ML estimates for possibly hypothetical materials:

With ML-r²SCAN, we obtain for amorphous Co₄₇In₃₀Si₂₃ alloy (remark: a learned potential made the glass) a mass density (ρ) of 7.7 g/cm³.
Calculations on amorphous Zr41Ni43P16 with ML-r²SCAN (remark: a learned potential made the glass) yield a mass density (ρ) of 7.2 g/cm³.
With ML-r²SCAN+rVV10, we obtain for a-Ga₂O₃-In₂O₃-Al₂O₃-ZnO (33.6 mol% In₂O₃, 15.9 mol% Al₂O₃ and 13.1 mol% ZnO, balance Ga₂O₃) (remark: a learned potential made the glass) a mass density (ρ) of 5.6 g/cm³.
With ML-r²SCAN+rVV10, we obtain for a-Ge₁₉Sb₄₀Si₂₃Te₁₈ (remark: a learned potential made the glass) a mass density (ρ) of 5.2 g/cm³.
With ML-r²SCAN+rVV10, we obtain for amorphous Sb50Se42Te8 (remark: a learned potential made the glass) a mass density (ρ) of 5.5 g/cm³.
With ML-r²SCAN+rVV10, we obtain for a-Si₀.₈₆Al₀.₁₁P₀.₀₃O₁.₉₆ (remark: a learned potential made the glass) a mass density (ρ) of 2.3 g/cm³.
Calculations on a-Hf₂₀Mg₆Si₇₄ with ML-r²SCAN (remark: a learned potential made the glass) yield a mass density (ρ) of 6.1 g/cm³.
With ML-r²SCAN+rVV10, we obtain for amorphous Ta₂O₅-doped WO₃ (23.5 mol% Ta₂O₅) (remark: a learned potential made the glass) a mass density (ρ) of 6.0 g/cm³.
Calculations on amorphous Si66Mg34 oxynitride with 48% N with ML-r²SCAN+rVV10 (remark: a learned potential made the glass) yield a mass density (ρ) of 2.9 g/cm³.
With ML-r²SCAN+rVV10, we obtain for amorphous W91Mg9 oxide (remark: a learned potential made the glass) a mass density (ρ) of 5.3 g/cm³.
With ML-r²SCAN+rVV10, we obtain for a-Ta₂O₅-TeO₂-Nb₂O₅-TiO₂ (27.9 mol% Ta₂O₅, 19.1 mol% Nb₂O₅ and 14.7 mol% TiO₂, balance TeO₂) (remark: a learned potential made the glass) a mass density (ρ) of 5.8 g/cm³.
Calculations on a-Mg₀.₉₇Hf₀.₀₃O₁.₀₃ with ML-r²SCAN+rVV10 (remark: a learned potential made the glass) yield a mass density (ρ) of 3.2 g/cm³.
Calculations on a-S₃₃Sb₄₁Te₂₆ with ML-r²SCAN+rVV10 (remark: a learned potential made the glass) yield a mass density (ρ) of 5.0 g/cm³.
Calculations on a-ZnO-SnO₂-MgO (29 mol% SnO₂ and 29 mol% MgO, balance ZnO) with ML-r²SCAN+rVV10 (remark: a learned potential made the glass) yield a mass density (ρ) of 5.4 g/cm³.
Calculations on a-Ga₀.₉₄Zn₀.₀₆O₁.₄₇ with ML-r²SCAN+rVV10 (remark: a learned potential made the glass) yield a mass density (ρ) of 5.2 g/cm³.
Calculations on a-Ge₅₈S₂₂Te₂₀ with ML-r²SCAN+rVV10 (remark: a learned potential made the glass) yield a mass density (ρ) of 4.7 g/cm³.
Calculations on a-P₉Se₄₈Ta₇Zr₃₆ with ML-r²SCAN (remark: a learned potential made the glass) yield a mass density (ρ) of 6.2 g/cm³.
Calculations on amorphous Si72Ti28 oxynitride with 75% N with ML-r²SCAN+rVV10 (remark: a learned potential made the glass) yield a mass density (ρ) of 3.2 g/cm³.
Calculations on a-S₉Sb₁₀Se₁₈W₆₃ with ML-r²SCAN+rVV10 (remark: a learned potential made the glass) yield a mass density (ρ) of 12.9 g/cm³.
With ML-r²SCAN+rVV10, we obtain for amorphous Sn48Al32In20 oxide (remark: a learned potential made the glass) a mass density (ρ) of 5.8 g/cm³.
Calculations on a-As₅₉Ge₄₁ with ML-r²SCAN+rVV10 (remark: a learned potential made the glass) yield a mass density (ρ) of 5.1 g/cm³.
With ML-r²SCAN+rVV10, we obtain for a-Al₂O₃-ZrO₂-Bi₂O₃ (41.7 mol% Al₂O₃ and 15.7 mol% Bi₂O₃, balance ZrO₂) (remark: a learned potential made the glass) a mass density (ρ) of 5.3 g/cm³.
Calculations on a-Ta₀.₉₅Sn₀.₀₅O₂.₄₇₅ with ML-r²SCAN+rVV10 (remark: a learned potential made the glass) yield a mass density (ρ) of 7.5 g/cm³.
Calculations on a-ZrO₂-Al₂O₃-Nb₂O₅-SiO₂ (13 mol% Al₂O₃, 12.3 mol% SiO₂ and 10.5 mol% Nb₂O₅, balance ZrO₂) with ML-r²SCAN+rVV10 (remark: a learned potential made the glass) yield a mass density (ρ) of 4.7 g/cm³.
Calculations on amorphous Ni₁₈Sr₈₂ alloy with ML-r²SCAN (remark: a learned potential made the glass) yield a mass density (ρ) of 3.3 g/cm³.
Calculations on amorphous Mo69In20Si11 oxynitride with 44% N with ML-r²SCAN+rVV10 (remark: a learned potential made the glass) yield a mass density (ρ) of 5.7 g/cm³.
With ML-r²SCAN+rVV10, we obtain for a-HfO₂-SiO₂-Al₂O₃ (31.1 mol% SiO₂ and 11.1 mol% Al₂O₃, balance HfO₂) (remark: a learned potential made the glass) a mass density (ρ) of 6.3 g/cm³.
Calculations on a-Ga₂₃Se₁₆Te₆₁ with ML-r²SCAN+rVV10 (remark: a learned potential made the glass) yield a mass density (ρ) of 5.3 g/cm³.
With ML-r²SCAN+rVV10, we obtain for amorphous In22Se68Te10 (remark: a learned potential made the glass) a mass density (ρ) of 5.2 g/cm³.
With ML-r²SCAN+rVV10, we obtain for amorphous Al₂O₃/ZrO₂-doped HfO₂ (21.2 mol% Al₂O₃ and 3.6 mol% ZrO₂) (remark: a learned potential made the glass) a mass density (ρ) of 7.6 g/cm³.
With ML-r²SCAN+rVV10, we obtain for a-SiO₂-Li₂O-Al₂O₃ (17.8 mol% Li₂O and 9.6 mol% Al₂O₃, balance SiO₂) (remark: a learned potential made the glass) a mass density (ρ) of 2.4 g/cm³.
Calculations on a-Bi₂O₃-PbO-Al₂O₃ (36.1 mol% Bi₂O₃ and 14.3 mol% Al₂O₃, balance PbO) with ML-r²SCAN+rVV10 (remark: a learned potential made the glass) yield a mass density (ρ) of 7.6 g/cm³.